Machine-learning estimates, not calculations

estimated HSE06 gives F on O's site next to interstitial Co in monoclinic HfO2 a binding energy for E_F pinned at the conduction band's bottom of 0.86 eV.